Machine-learning estimates, not calculations

When the cubic Co (111)/cubic ScRh3 (111) interface is calculated with estimated r²SCAN+rVV10, the work of separation is 3.97 J/m². When the cubic LiZn (100)/cubic Al (100) interface is calculated with estimated r²SCAN+rVV10, the work of separation is 1.69 J/m². When the cubic RbCaF3 (110)/trigonal BiPO4 (10-10) interface is calculated with estimated r²SCAN+rVV10, the work of separation is 1.1 J/m². We ran estimated r²SCAN+rVV10 on the cubic HoRh (110)/tetragonal W5Si3 (110) interface and found that its work of separation is 3.63 J/m². We ran estimated r²SCAN+rVV10 on the hexagonal Zn (0001)/cubic ScB12 (111) interface and found that its work of separation is 2.46 J/m². We ran estimated r²SCAN+rVV10 on R-3m GaGeTe(0001) on P-3m1 Hf2N2S(0001) and found that its work of separation is 0.31 J/m². We ran estimated r²SCAN+rVV10 on the monoclinic TiO (20-1)/orthorhombic NiB (111) interface and found that its work of separation is 2.99 J/m². We ran estimated r²SCAN+rVV10 on tungsten carbide-type MoC (10−11) with a Sc (0001) overlayer (remark: this method has passed no lab check, and failed one on pairs that react) and found that its work of separation is 3.76 J/m². We ran estimated r²SCAN+rVV10 on the cubic ThSe (100)/hexagonal Hf (10-11) interface and found that its work of separation is 2.14 J/m². When V(110) on Li-ended LiAlO2(101) (γ-LiAlO2 structure) is calculated with estimated r²SCAN+rVV10 (remark: this method failed a lab check: a work of adhesion's change between two substrates), the work of separation is 1.08 J/m². We ran estimated r²SCAN+rVV10 on the trigonal Zr5Te6 (10-11)/cubic LiI (110) interface (remark: this method failed a lab check: work of separation) and found that its work of separation is 0.47 J/m². We ran estimated r²SCAN+rVV10 on delafossite-type PdCoO2 (01−12) with a Zn (0001) overlayer (remark: this method has passed no lab check, and failed one on pairs that react) and found that its work of separation is 1.41 J/m². We ran estimated r²SCAN+rVV10 on the hexagonal TaB2 (10-12)/trigonal TiSe2 (0001) interface and found that its work of separation is 1.52 J/m². We ran estimated r²SCAN+rVV10 on the cubic NdSe (100)/hexagonal Hf2S (0001) interface and found that its work of separation is 2.08 J/m². When the cubic Pd (111)/hexagonal V2AlC (0001) interface is calculated with estimated r²SCAN+rVV10, the work of separation is 5.44 J/m². We ran estimated r²SCAN+rVV10 on the cubic Ni (111)/hexagonal Hf (0001) interface and found that its work of separation is 4.98 J/m². When the cubic BaNbO3 (110)/cubic Cu2O (110) interface is calculated with estimated r²SCAN+rVV10 (remark: this method failed a lab check: work of separation), the work of separation is 1.4 J/m². We ran estimated r²SCAN+rVV10 on the tetragonal SnO2 (110)/cubic KH (110) interface and found that its work of separation is 1.55 J/m². When Pm-3m Cu3Au(111) on P-3m1 CaZn2P2(0001) is calculated with estimated r²SCAN+rVV10 (remark: this method failed a lab check: work of separation), the work of separation is 1.5 J/m². When the orthorhombic PdGe (011)/tetragonal Pa (110) interface is calculated with estimated r²SCAN+rVV10, the work of separation is 3.06 J/m². When the tetragonal SrGa4 (101)/cubic YH2 (110) interface is calculated with estimated r²SCAN+rVV10, the work of separation is 1.59 J/m². When the orthorhombic GaO2H (100)/trigonal Te (10-10) interface is calculated with estimated r²SCAN+rVV10, the work of separation is 0.27 J/m². When scheelite-type CaWO4 (001) with a Co (0001) overlayer is calculated with estimated r²SCAN+rVV10 (remark: this method failed a lab check: a work of adhesion's change between two substrates), the work of separation is 0.98 J/m². We ran estimated r²SCAN+rVV10 on Sn-terminated orthorhombic perovskite-type SrSnO3 (010) with an Os (0001) overlayer (remark: this method failed a lab check: a work of adhesion's change between two substrates) and found that its work of separation is 2.35 J/m².